| Compound | Symmetry | System | Method | Remark | Result |
|---|---|---|---|---|---|
| AlAu4Cd3La2 | P-4m2 | (112) facet | ML-r²SCAN | - | surface energy 0.88 J/m^2 |
| Cl6Cs2Se | Fm-3m | - | ML-r²SCAN | - | formation energy per atom -1.43 eV/atom |
| Li4Co3Si3O12Cl | P-1 | - | ML-r²SCAN | without LO-TO splitting | highest-frequency Γ mode without LO–TO splitting 1033 cm⁻¹ |
| 1L-PtS2 contacted by Mg(10-10) | - | - | ML-r2SCAN+rVV10 with HSE06 band edges | this method failed a lab check | electron injection barrier 1.13 eV |
| CoMnPd6 | P4/mmm | (100) facet | ML-r2SCAN+rVV10 | - | surface energy 2.04 J/m^2 |
| Ba2MgMoO6 | P-1 | Ba_{Mg} defect | ML-HSE06 | further charges may be stable | ε(0/+) − Ev 0.89 eV |
| (ClAt)(At2) | P21/c | (011) surface | ML-r2SCAN+rVV10 | - | valence band maximum below the vacuum level 6.20 eV |
| Ti3ZrO8 | Immm | (010) surface, from the bulk band edges | ML-HSE06 | - | valence band maximum below the vacuum level 8.30 eV |